Crystal	Symmetry	Functional	Real part of the dielectric constant at a wavelength of 633 nm
LaNiPtZn	R3m	ML-r2SCAN	-5
Sr2Zn4Ge	P21/m	ML-r2SCAN	-3
CoGe<sub>4</sub>Ir<sub>3</sub>N<sub>12</sub>	P-6m2	ML-r2SCAN	7
La2Ni3CuP4	P-4m2	ML-r2SCAN	5
BaAgIn<sub>3</sub>	I4mm	ML-r2SCAN	-7
La4Zn2Ni9Ir2	P4/nmm	ML-r2SCAN	-4
Sc4ZnGaAl2	R-3m	ML-r2SCAN	0
Ca3Ni4Ge2	C2/m	ML-r2SCAN	-3
BaCa3Zn2	Cmmm	ML-r2SCAN	-8
Sc<sub>3</sub>AlV<sub>4</sub>Ge<sub>4</sub>	P4/nmm	ML-r2SCAN	5
Y2ScCu3Ga4	P-4m2	ML-r2SCAN	-6
Al<sub>6</sub>VGa<sub>2</sub>Rh<sub>25</sub>	Cm	ML-r2SCAN	-14
FeMo10	C2/m	ML-r2SCAN	0
Zr3ScHf2As6	C2/m	ML-r2SCAN	4
Ca<sub>2</sub>RhPtAl<sub>4</sub>	Amm2	ML-r2SCAN	-6
Ba<sub>4</sub>La<sub>3</sub>Mg<sub>3</sub>Au<sub>3</sub>	P2<sub>1</sub>/c	ML-r2SCAN	-8